Estimated by a model fitted to DFT

Compound & Functional & Remark & Result \\
\hline
hexagonal Zr(0001) on cubic BaZrO$_{3}$(110) & ML-estimated r2SCAN+rVV10 & this method failed a lab check: work of separation & work of interfacial separation 2.05 J/m^2 \\
Nb(110)/SiO$_{2}$(0001) (quartz type) & ML-estimated r2SCAN+rVV10 & this method failed a lab check: a work of adhesion's change between two substrates & work of separation (WoS) 0.31 J/m^2 \\
Im-3m V(110) on P3221 SiO2(10-10) & ML-estimated r2SCAN+rVV10 & this method failed a lab check: work of separation & work of interfacial separation 3.65 J/m^2 \\
P-3m1 Sb2Te(0001) on Pnma Ru2Si(010) & ML-estimated r2SCAN+rVV10 & - & work of interfacial separation 1.64 J/m^2 \\
Mg(0001) on ZnTiO3(0001) (ilmenite structure) & ML-estimated r2SCAN+rVV10 & this method failed a lab check: a work of adhesion's change between two substrates & work of separation (WoS) 1.37 J/m^2 \\
P42/mnm CoGa3(100) on P21/m ZrTe3(001) & ML-estimated r2SCAN+rVV10 & - & work of interfacial separation 0.88 J/m^2 \\
P63/mmc Ru(0001) on P63/m LaBr3(11-20) & ML-estimated r2SCAN+rVV10 & this method failed a lab check: work of separation & work of interfacial separation 0.63 J/m^2 \\
hexagonal NbSi$_{2}$(10-10) on bcc Nb(110) & ML-estimated r2SCAN+rVV10 & - & work of interfacial separation 4.97 J/m^2 \\
Pnma TaVO5(010) on R-3m KTbS2(0001) & ML-estimated r2SCAN+rVV10 & - & work of interfacial separation 0.44 J/m^2 \\
orthorhombic AgCu$_{2}$PS$_{4}$(010) on scheelite-type CaZnF$_{4}$(101) & ML-estimated r2SCAN+rVV10 & - & work of interfacial separation 0.46 J/m^2 \\
β-Mg$_{2}$V$_{2}$O$_{7}$(001) on fergusonite PrNbO$_{4}$(22-1) & ML-estimated r2SCAN+rVV10 & - & work of interfacial separation 1.4 J/m^2 \\
hexagonal V$_{2}$AlC(10-10) on bcc W(110) & ML-estimated r2SCAN+rVV10 & - & work of interfacial separation 3.06 J/m^2 \\